Estimates, from a fitted model

For each compound: ML-estimated band gap [eV]; ML-estimated heat of formation [eV per atom]; ML-estimated atomic volume [Å³]
TlPS2 = 2.4 -0.33 25
In32Ir5.95Pt0.05S21 = 1.5 -0.57 23
Tl2AsS3 (No. 150) = 1.8 -0.29 27
BaNa0.6K0.4SbS3 = 2.3 -1.32 28
Cu0.18Hf0.9S0.1O2 = 2.8 -3.31 12.0
BeN0.75O0.25 = 4.0 -1.46 7.4
Al0.95In0.05HO2 = 7.0 -2.54 7.5
gallium oxide GaO6 = 2.7 -0.47 13.7
zinc magnesium gallium oxide Zn0.47Mg0.53Ga2O4 = 4.8 -2.37 10.4
K1.92Na0.08GeF6 = 8.2 -3.00 14.3
potassium niobium oxide K2Nb4O11 = 3.6 -2.79 14.6
CoCu2GeTe4 (I-42m) = 0.73 -0.16 26
copper silver iodide CuAg2I4 = 2.0 -0.35 33
Al0.28In0.04Co0.6596Ni0.0204N = 0.79 -0.37 10.2
Mg0.75Mn0.25P = 1.2 -0.61 19.5
GaSe2 = 2.0 -0.61 25
potassium indium tin oxide K3In3Sn7O20 = 3.5 -1.96 14.3
Sb2S0.04Se2.96 = 1.2 -0.26 27
Ge0.25Hf0.75Te2O6 (No. 14) = 4.3 -1.86 15.3
Bi1.3Sb0.7Te3 = 0.15 -0.15 33
Hg3Tl2Ge2S8 = 2.4 -0.38 25
manganese iron cobalt oxide Mn0.493Fe0.9892Co1.4838O4 = 1.3 -1.61 10.2
cesium zirconium aluminum hydride Cs2ZrAl2H12 = 3.7 -0.30 14.2
PdBr2O6 = 1.8 -0.12 15.0